# Output of a DFT surrogate for possibly hypothetical materials

compound	space group	functional	largest atomic moment [μB]
Ti2Zn6Ga13Fe5	P2	ML-r2SCAN meta-GGA	2.38
Pd₃Co₆Cr₂Ca	P2, no. 3	ML-r2SCAN meta-GGA	2.73